Output of a DFT surrogate (not first-principles results):

Formula  Method  Remark  Electron barrier height [eV]
HfSn on AlGaAs2(110)  ML-r2SCAN with HSE06 band edges  this method failed a lab check  0.77
TaNi3 on H-terminated diamond(001)  ML-r2SCAN with HSE06 band edges  this method failed a lab check  4.78
LaS/diamond(110)  ML-r2SCAN with HSE06 band edges  this method failed a lab check  3.93
LaPd3 on Si(111), with segregated Te  ML-r2SCAN with HSE06 band edges  this method failed a lab check  0.46
V/Ge(110)  ML-r2SCAN with HSE06 band edges  this method failed a lab check  0.58
Ti4P3/Si(111), with Sb segregated at the interface  ML-r2SCAN with HSE06 band edges  this method failed a lab check  0.29
K/AlGaN2(000-1)  ML-r2SCAN with HSE06 band edges  this method failed a lab check  3.31
SrVO3/c-BN(001)  ML-r2SCAN with HSE06 band edges  this method failed a lab check  4.17
Pt5Ga3 on Si(001)  ML-r2SCAN with HSE06 band edges  this method failed a lab check  0.69
Pt3Te4 on Si(110), with segregated Bi  ML-r2SCAN with HSE06 band edges  this method failed a lab check  0.56
TiSb on F-terminated diamond(110)  ML-r2SCAN with HSE06 band edges  this method failed a lab check  0.68
Ni2In/6H-SiC(0001)  ML-r2SCAN with HSE06 band edges  this method failed a lab check  1.11
ZrPd3 on 6H-SiC(0001)  ML-r2SCAN with HSE06 band edges  this method failed a lab check  1.35
YNi3/Si(001)  ML-r2SCAN with HSE06 band edges  this method failed a lab check  0.30
Nb3Au on CdSe(000-1)  ML-r2SCAN with HSE06 band edges  this method failed a lab check  0.20
LaSe/Cd2SeTe(110)  ML-r2SCAN with HSE06 band edges  this method failed a lab check  -0.21
Cr3Si/c-BN(110)  ML-r2SCAN with HSE06 band edges  this method failed a lab check  3.10
Ni4B3/AlAs(110)  ML-r2SCAN with HSE06 band edges  this method failed a lab check  0.77
Ho on AlN(10-10)  ML-r2SCAN with HSE06 band edges  this method failed a lab check; 4f levels left out  2.28
PdSn/CdZnTe2(001)  ML-r2SCAN with HSE06 band edges  this method failed a lab check  0.69
TiTe on ZnTe(110)  ML-r2SCAN with HSE06 band edges  this method failed a lab check  1.12
HfGa3/Si(110)  ML-r2SCAN with HSE06 band edges  this method failed a lab check  0.45
HfSi2/O-terminated diamond(111)  ML-r2SCAN with HSE06 band edges  this method failed a lab check  3.14
TaSn2/BeTe(001)  ML-r2SCAN with HSE06 band edges  this method failed a lab check  1.90